Within ML-r2SCAN+rVV10, rhombohedral HgInTe$_{2}$ (R-3m, no. 166) is found to have a shear modulus of 20 GPa. Within ML-r2SCAN meta-GGA, orthorhombic La$_{5}$In$_{2}$S$_{8}$ (Immm, no. 71) is found to have a shear modulus of 24 GPa. Within ML-r2SCAN meta-GGA, tetragonal Mn$_{2}$AgAlSe$_{4}$ (I-42m, no. 121) is found to have a shear modulus of 16 GPa. rhombohedral Hf$_{5}$Ga$_{8}$ (R3m, no. 160) was studied in ML-r2SCAN meta-GGA, where its shear modulus equals 72 GPa. hexagonal SrMoPWO$_{8}$ (P6$_{3}$, no. 173) was studied in ML-r2SCAN+U, where its shear modulus equals 42 GPa. Within ML-r2SCAN+rVV10, Cs3NaSrSbP (P21/c) is found to have a shear modulus of 7 GPa. Within ML-r2SCAN meta-GGA, rhombohedral Mg$_{4}$RhAg$_{2}$ (R-3m, no. 166) is found to have a shear modulus of 31 GPa. Within ML-r2SCAN meta-GGA, orthorhombic Ti$_{4}$Ag$_{2}$Sb$_{7}$Se$_{18}$ (Amm2, no. 38) is found to have a shear modulus of 15 GPa.